Machine-learning estimates, not calculations

{"compound": "monoclinic HfO2", "space_group": "P21/c", "system": "Be_i interstitial next to interstitial Be", "method": "surrogate HSE06", "stabilization energy of the pair in Be_i(+2) + Be_i(+2) → Be_i–Be_i(+4) [eV]": -0.75}